Output of a DFT surrogate for real and hypothetical materials.

ML-r2SCAN+rVV10 run on Cs₆V₃As₁₈Cl₁₂F₈ (space group P-1, #2) finished: net moment = 0.021 μB per atom
ML-r2SCAN meta-GGA run on ScMoN₃ (space group R3c, #161) finished: net moment = 0.000 μB per atom